Estimates, from a fitted model

compound | ML-estimated E_g [eV]
As0.03Sb1.97Te3 is 0.27
CrNa(PS3)2 is 1.63
CaPdAs2O7 is 2.30
Mg0.51Pb0.49O is 2.94
KHgAgS2 is 2.05
LiCdO2 (R-3m) is 2.82
RbKIn2GeS6 is 3.09
In3(B25C4)2 is 1.74
Nd2Zn2P4O5 is 1.72
La2NiSnO6 is 3.15
LiAg3TiS4 is 2.07
LiNaO is 4.94
SrIrSnO5 is 0.91
AsK3Nb2S11 is 2.06
NaIrO2 is 1.86
HgAl2S3.3O0.7 is 3.02
Ba2CuCl2O2 is 2.08
BiCd2PO6 is 3.34
Ba2As1.2Sb0.8S5 is 1.92
Ni0.92La0.08CO3 is 4.16
TlLaSe3 is 1.30
In0.05Fe0.95SeBr7 is 1.99
ErAlO3 is 7.85
Fe2.0944Ti0.8976O4 is 1.28
CsLiIn2Se4 is 2.48
BCoCl (Pmmn) is 1.79
In2Ag2Bi2S3Cl8 is 2.12
K3SnH3O5 is 4.47
ZnPd0.4Mn1.6O4 is 1.60
Sn0.95Ba0.05S is 1.21
CH5N2ZnCl3 is 5.15
Sr2Sc0.25In0.75SbO6 (P21/c) is 4.01